Surrogate-model predictions

Within ML-r2SCAN+rVV10, tetragonal Hf5Te4(100) on a C15 LuIr2(100) substrate is found to have a work of separation of 2.09 J/m². Within ML-r2SCAN+rVV10, cubic MgAu(110) on a tetragonal TmOI(001) substrate (remark: this method failed a lab check: work of separation) is found to have a work of separation of 0.49 J/m². Within ML-r2SCAN+rVV10, cubic TbHg(110) on a cubic ScPtSb(110) substrate (remark: this method failed a lab check: work of separation) is found to have a work of separation of 2.07 J/m². α-Po(100) on a rhombohedral PdCoO2(0001) substrate was studied in ML-r2SCAN+rVV10, where its work of separation equals 2.92 J/m².